# Values estimated by a neural network for materials that may not exist (not simulated directly)

We ran ML-PBEsol on La2Y2Nb3Ge9 (P21) and found that its G-modulus is 61 GPa.